ML-r2SCAN+rVV10 gives Pb (111) deposited on ZnWO$_{4}$ (010) (remark: this method failed a lab check) an interfacial cleavage energy of 0.4 J/m2.
ML-DFT-r2SCAN gives CrTa on amorphous HfSiO4 (remark: a learned potential made the glass) an unrelaxed work of adhesion of 2.1 J/m2.
ML-r2SCAN+rVV10 with HSE06 band edges gives SrWO$_{4}$ (001) [I4$_{1}$/a] on a PbTiO$_{3}$ (100) [Pm-3m] substrate a VBM of SrWO$_{4}$ relative to PbTiO$_{3}$ of -2.2 eV.
ML-r2SCAN+rVV10 predicts that the (331) surface of CrTa$_{3}$ in Fm-3m, no. 225 has a work function Φ of 4.4 eV.
ML-r2SCAN+rVV10 predicts that a rhombohedral LiCoO2 (0001)/trigonal SrMg2Bi2 (10-11) stack (remark: this method failed a lab check) has a work of separation (WoS) of 1.1 J/m2.
ML-DFT-r2SCAN predicts that the Ba_Al–Al_Ba double antisite in AuGa$_{3}$Al$_{4}$BaO$_{13}$ in P6$_{3}$/m, no. 176 (charge: 0) has an energy required to interchange two atoms on nearby lattice sites of 6.4 eV.
ML-DFT-r2SCAN predicts that Au$_{2}$WSnZnO$_{8}$ in P-1, no. 2 has a predicted E$_{g}$ of 0.9 eV.
ML-r2SCAN+rVV10 with HSE06 band edges predicts that the HfN (100)/1L-GaS junction (remark: this method failed a lab check) has an n-SBH of 0.6 eV.
ML-DFT-r2SCAN predicts that a single molybdenum impurity atom in Ti in P6$_{3}$/mmc, no. 194 has a dissolution energy from the elemental solute of 0.6 eV.
an ML model of a dielectric-dependent hybrid with spin–orbit coupling predicts that SrSn0.75Ti0.25O3/Ba0.5Sr0.5GeO3 on KNbO3(001) (remark: this method failed a lab check) has a CBM of Ba$_{0.5}$Sr$_{0.5}$GeO$_{3}$ relative to SrSn$_{0.75}$Ti$_{0.25}$O$_{3}$ of -3.1 eV.
ML-DFT-r2SCAN predicts that BaSrAsO3 in Pnma has an effective hole mass of 3 m_e.
ML-DFT-r2SCAN gives Ca4In(SH)S5 in Cm (at 300 K) a lattice thermal conductivity κ$_{pure}$ of isotopically pure material of 1.3 W/m-K.
ML-DFT-r2SCAN gives ZrNi$_{3}$ on ZnO (10-10) an interfacial energy of -0.3 J/m2.
ML-DFT-r2SCAN gives GaLu$_{5}$Se$_{4}$ in I4/m, no. 87 a compression modulus of 81 GPa.
ML-DFT-r2SCAN gives ScAs on ZnS (110) an interfacial energy of -0.2 J/m2.
an ML model of a dielectric-dependent hybrid with spin–orbit coupling gives the β-Ga$_{0.5}$Al$_{1.5}$O$_{3}$–β-In$_{0.5}$Al$_{0.5}$GaO$_{3}$ heterointerface on a (−201) β-Ga$_{2}$O$_{3}$ substrate (remark: this method failed a lab check) a CBM of β-Al$_{0.5}$In$_{0.5}$GaO$_{3}$ relative to β-Al$_{1.5}$Ga$_{0.5}$O$_{3}$ of -1.1 eV.
ML-r2SCAN with HSE06 band edges gives F on O's site in AlWO4 in C2/m (remark: further charges may be stable) a (0/+) defect level above the top of the valence band of 1.7 eV.
ML-HSE06 with spin–orbit coupling gives the GaP$_{0.1875}$As$_{0.8125}$–In$_{0.1875}$Ga$_{0.8125}$As$_{0.875}$Sb$_{0.125}$ heterointerface on a (001) InP substrate (remark: this method failed a lab check) a CBM of In$_{0.1875}$Ga$_{0.8125}$As$_{0.875}$Sb$_{0.125}$ relative to GaAs$_{0.8125}$P$_{0.1875}$ of -0.2 eV.
ML-r2SCAN+rVV10 predicts that Pt(001) on TaN-ended TaN(0001) (ε-TaN structure) (remark: this method failed a lab check) has an interfacial cleavage energy of 2.9 J/m2.
ML-DFT-HSE06 predicts that the (120) surface of TlCuSiTe3 in P2221 (from the bulk band edges) has an ionization potential (IP) of 5.1 eV.
ML-r2SCAN+rVV10 gives non-crystalline Ta$_{0.69}$Ti$_{0.17}$Bi$_{0.14}$O$_{2.275}$ (remark: a learned potential made the glass) a tensile modulus of 88 GPa.
ML-HSE06 with spin–orbit coupling predicts that the CdSe$_{0.6875}$S$_{0.3125}$–Al$_{0.8125}$In$_{0.1875}$Sb heterointerface on a (001) Zn$_{0.5}$Cd$_{0.5}$Se substrate (remark: this method failed a lab check) has a VBM of CdS$_{0.3125}$Se$_{0.6875}$ relative to In$_{0.1875}$Al$_{0.8125}$Sb of -1.6 eV.
ML-r2SCAN+rVV10 gives a-GaSnWOx (Ga:Sn:W = 59:34:7) (remark: a learned potential made the glass) a tensile modulus of 118 GPa.
ML-r2SCAN with HSE06 band edges gives RuAl on Si (111), with Al segregation (remark: this method failed a lab check) an n-SBH of 0.7 eV.
ML-DFT-r2SCAN gives Rb$_{2}$B$_{2}$Ga$_{2}$O$_{7}$ in P2/m, no. 10 a m$_{e}$* of 0.5 m_e.
ML-HSE06 with spin–orbit coupling gives GaAs0.75P0.25/In0.0625Ga0.9375As on AlAs0.875Sb0.125(001) (remark: this method failed a lab check) a CBM of In$_{0.0625}$Ga$_{0.9375}$As relative to GaAs$_{0.75}$P$_{0.25}$ of -0.2 eV.
ML-r2SCAN+rVV10 gives the (010) surface of Be$_{4}$TeS$_{3}$ in Pmn2$_{1}$, no. 31 an ionization potential (IP) of 6.2 eV.
ML-r2SCAN+rVV10 predicts that In$_{2}$Sr$_{9}$S$_{6}$ in Pmm2, no. 25 has a heat of formation of -1.8 eV/atom.
ML-DFT-HSE06 predicts that the (011) surface of W$_{8}$Lu$_{3}$YO$_{30}$ in P2$_{1}$/c, no. 14 (from the bulk band edges) has an ionization potential (IP) of 9.5 eV.
ML-DFT-r2SCAN predicts that Sc2P3Al3 in Amm2 has a plasma frequency of 2.8 eV.
ML-r2SCAN+rVV10 predicts that monolayer Bi2Te3 on Td-MoTe2 has a rigid work of separation of 0.3 J/m2.
ML-r2SCAN+rVV10 with HSE06 band edges predicts that F-43m ThNiSn(100) on Pm-3m SrSnS3(110), fit 3 has a VBM of ThNiSn relative to SrSnS$_{3}$ of 1.1 eV.